# A fitted model's guesses for real and hypothetical materials

We ran ML-DFT (r2SCAN) on MgIr6Cu8 (R-3) and found that its L* value is 83.5.